Estimates for ideal, clean interfaces

When α-MoGe2(100) deposited on tetragonal MgF2(110) is calculated with ML-estimated r²SCAN+rVV10 (remark: this method failed a lab check: work of separation), the work of separation per unit area is 0.35 J/m^2.
When Sr(001) on MgTiO3(10−14) is calculated with ML-estimated r²SCAN+rVV10 (remark: this method failed a lab check: a work of adhesion's change between two substrates), the interface separation energy is 0.99 J/m^2.